Machine-learning estimates, not calculations

Calculations on Fe2O3(01-12) [R-3c] on top of MgTiO3(01-12) [R-3] with ML-r2SCAN+rVV10 yield a work of separation of 2.93 J/m².